Machine-learning estimates, not calculations

The Sc interstitial carrying total charge +3 in LiTaO3 in R3c (rhombohedral) was studied in ML-estimated r2SCAN, where its rate-limiting migration barrier equals 2.73 eV.
Within ML-predicted HSE06, a complex of substitutional Al on the Hf sublattice and Sn on the Hf site in polar orthorhombic HfO2 (remark: shallow levels aren't counted) is found to have a transition level above valence band (+1/0) of 0.61 eV.
Within ML-HSE06, a nearest-neighbor pair of substitutional S on the P sublattice and F at a P site in ZB InP is found to have an equilibrium binding energy at mid-gap of -0.12 eV.
Mg on the Al sublattice next to Mn at a site normally held by Al in θ-Al2O3 was studied in ML-HSE06 (remark: shallow levels aren't counted), where its -1/-2 charge-state transition energy above the VBM equals 3.89 eV.
The nearest-neighbour pair of the C interstitial and the Ca_Al substitutional defect in 2H-AlN was studied in surrogate HSE06, where its energy gain upon Ca_Al(-1) + C_i(+4) → Ca_Al–C_i(+3) equals 3.36 eV.
Within ML-predicted HSE06, Mn on La's site next to Si on La's site in hexagonal La2O3 is found to have an energy released by the reaction Mn_La(-3) + Si_La(-1) → Mn_La–Si_La(-4) of 0.27 eV.
Substitutional Mg on the Cu site and the Al_Cu substitutional defect side by side in cuprite Cu2O was studied in ML-predicted HSE06, where its neutral complex dissociation energy equals -0.12 eV.
Within estimated r2SCAN, H interstitial in the -1 charge state in SnO (tetragonal) is found to have an energy barrier for diffusion (excluding formation) of 0.51 eV.
Within surrogate HSE06, the nearest-neighbour configuration of a single Co interstitial and substitutional Si on the Zr site in m-ZrO2 is found to have a binding energy (positive if they attract) (Si_Zr(0) + Co_i(+1) → Si_Zr–Co_i(+1)) of 0.94 eV.
Within estimated HSE06, the H_i-Li_i complex in zinc-blende AlAs in F-43m is found to have a binding energy (positive if they attract) (Fermi level at the conduction band's bottom) of 0.79 eV.
Mg on In's site next to Se on O's site in bixbyite In2O3 in Ia-3 was studied in ML-predicted HSE06, where its binding energy of the pair in charge state +1 equals 1.53 eV.
Within surrogate HSE06, Be on Zn's site next to Ni on Zn's site in zinc-blende ZnTe is found to have a defect-pair binding energy for Be_Zn(0) + Ni_Zn(-1) → Be_Zn–Ni_Zn(-1) of 0.06 eV.